## KPdAsS4(1 0 0) surface (P1, no. 1), from the bulk band edges
ML-hybrid DFT (HSE06) results
valence band maximum below the vacuum level: 6.2 eV

## AlGaAgTe2Se(1 0 0) surface (P21, no. 4), from the bulk band edges
ML-r²SCAN+rVV10 results
valence band maximum below the vacuum level: 5.2 eV

## KTl2Br3(1 1 1) surface (Pm-3m, no. 221), from the bulk band edges
ML-r²SCAN+rVV10 results
valence band maximum below the vacuum level: 5.4 eV

## HgInAlS4 (Cmcm), (001) surface, from the bulk band edges
ML-DFT (r2SCAN) results
valence band maximum below the vacuum level: 6.1 eV

## Sr3TeS2 (P21/m), (010) surface, from the bulk band edges
ML-hybrid DFT (HSE06) results
valence band maximum below the vacuum level: 4.5 eV

## InGa7P8(1 0 0) surface (F-43m, no. 216), from the bulk band edges
ML-hybrid DFT (HSE06) results
valence band maximum below the vacuum level: 5.3 eV

## Li3MnFeO6(1 1 0) surface (C2, no. 5), from the bulk band edges
ML-DFT (r2SCAN) results
valence band maximum below the vacuum level: 5.9 eV

## Nd2Mo4O15(1 0 0) surface (P-1, no. 2), from the bulk band edges
ML-hybrid DFT (HSE06) results
remark: 4f levels left out
valence band maximum below the vacuum level: 8.7 eV

## Ba4P3(2 0 1) surface (Pbam, no. 55), from the bulk band edges
ML-hybrid DFT (HSE06) results
valence band maximum below the vacuum level: 2.7 eV

## NiMo2O6(3 1 -1) surface (C2/m, no. 12), from the bulk band edges
ML-r²SCAN+U results
valence band maximum below the vacuum level: 6.4 eV

## BaAl2TeO6(0 0 1) surface (P4mm, no. 99), from the bulk band edges
ML-hybrid DFT (HSE06) results
valence band maximum below the vacuum level: 4.6 eV

## LaAuO3(1 0 0) surface (Pbcm, no. 57), from the bulk band edges
ML-DFT (r2SCAN) results
valence band maximum below the vacuum level: 5.3 eV